{"compound": "Cd2Ni4Ga3Fe(PO4)6", "space_group": "C2, #5", "method": "ML-r2SCAN+U", "estimated band gap [eV]": 2.21}
{"compound": "CsSb2Te3", "space_group": "C2/m, #12", "method": "ML-r2SCAN+rVV10", "estimated band gap [eV]": 0.22}